| formula | symmetry | system | method | remark | result |
|---|---|---|---|---|---|
| L21 Pd2HfIn(111) | - | - | ML-r2SCAN meta-GGA | - | WF 4.6 eV |
| potassium nickel phosphate | R-3, rhombohedral | - | ML-r2SCAN+U | - | hole effective mass 12 m0 |
| wurtz-stannite AgCd2GaS4(010)/trigonal SiO2(01-11) heterointerface | - | - | ML-r2SCAN+rVV10 with HSE06 band edges | - | valence band step from SiO2 to AgCd2GaS4 2.9 eV |
| TiRhPtZn | I-4m2 | - | ML-GGA-PBEsol | - | shear elastic modulus 90 GPa |
| NaSn6Sc4Si12O36(20-21) | P6/m, hexagonal | - | ML-r2SCAN meta-GGA | - | specific surface energy 0.9 J m-2 |
| amorphous Al2Zn2O5/4H-SiC heterojunction | - | - | ML-r2SCAN with hybrid band edges | a learned potential made the glass; this method failed a lab check | ΔEc (Al2Zn2O5 relative to 4H-SiC) -0.5 eV |
| Mn2GeO5 | P-1 | neutral O vacancy, O-rich | ML-r2SCAN+U | - | formation energy 3.1 eV |
| MgTi4GaC2 | P-6m2 | (20-21) surface | ML-r2SCAN meta-GGA | - | specific surface energy 1.9 J m-2 |
| Sr11InP9 | I-43m, cubic | - | ML-r2SCAN+rVV10 | - | r2SCAN-BTE orientationally averaged lattice thermal conductivity at 300 K in the isotopically pure limit 1.7 W m⁻¹ K⁻¹ |
| Pm-3m RuAl(110) on Fm-3m Rb2PtCl6(100), fit 3 | - | - | ML-r2SCAN+rVV10 with HSE06 band edges | this method failed a lab check | n-type Schottky barrier height 0.7 eV |
| Se0.58Ge0.26S0.16 glass | - | - | ML-r2SCAN+rVV10 | a learned potential made the glass | formation energy -0.2 eV/atom |
| Nd3Ti4Mn2NiO16 | P-1, triclinic | - | ML-r2SCAN+U | without LO-TO splitting | maximum zone-center phonon frequency (no LO-TO splitting) 743 cm^-1 |